Predictions of a model fitted to DFT for known or invented materials

With ML-r2SCAN meta-GGA, we obtain for CsKFe2Mo2O10 (Pnna) a K0 of 36.2 GPa.
With ML-r2SCAN meta-GGA, we obtain for Al₆Pd₅Ta₅Zn₉ (#67) a K0 of 153 GPa.
Calculations on Co4Bi2O9 (Pbcn) with ML-r2SCAN meta-GGA yield a K0 of 129 GPa.
Calculations on MnYZr₂ (#99) with ML-r2SCAN meta-GGA yield a K0 of 65 GPa.
With ML-r2SCAN meta-GGA, we obtain for Cl₄Mn₃N₂Se₂Sn₂Zn₈ (#25) a K0 of 39.7 GPa.
Calculations on CaCuSTe₂Y (#5) with ML-r2SCAN meta-GGA yield a K0 of 48.8 GPa.
With ML-r2SCAN+rVV10, we obtain for Y2CaCu2Ge2 (Immm) a K0 of 76 GPa.
Calculations on Cr₂Mn₂O₃S₂ (#119) with ML-r2SCAN meta-GGA yield a K0 of 107 GPa.
Calculations on Si₃Sn (#60) with ML-r2SCAN+rVV10 yield a K0 of 78 GPa.
Calculations on Al₉Ca₆GaInSr (#166) with ML-r2SCAN meta-GGA yield a K0 of 49.6 GPa.
Calculations on F₅Fr₂Pd (#123) with ML-r2SCAN meta-GGA yield a K0 of 27.9 GPa.
With ML-r2SCAN meta-GGA, we obtain for CuPtTa (#166) a K0 of 225 GPa.